Task: estimate the ML-r²SCAN result for Ga2Zn4Sc (Cmmm).
Answer: magnetic moment 0.000 μB/atom

Task: estimate the ML-HSE06 result for PdLiRbF6 (P312).
Answer: birefringence 0.032

Task: estimate the ML-r²SCAN result for Zr4S5N2 (I4cm) (calculated at 300 K).
Answer: frequency below which heat is carried (90%) 159 cm-1

Task: estimate the ML-HSE06 result for CsTlGeF6 (P-31c).
Answer: predicted least direct gap 6.21 eV

Task: estimate the ML-r2SCAN+rVV10 result for C20H20Br2CuF4O4 (P-1).
Answer: distance to the next valence band of its spin 0.365 eV

Task: estimate the ML-r2SCAN+rVV10 and r2SCAN result for Al2Te2S (Imm2).
Answer: largest longitudinal d 5.6 pC/N

Task: estimate the ML-r²SCAN result for MgIrF6 (P-31c).
Answer: predicted least direct gap 0.52 eV

Q: What does ML-r²SCAN give for Sn2In3RhCa3 (P-62m)?
A: The sunlight absorbed by an opaque piece is 45.9 %.